At the ML-r²SCAN+rVV10 level, Bi2 Br1 I13 Nb3 Pu2 (space group P-1, No. 2) shows a largest atom-resolved magnetic moment of 5 Bohr magnetons.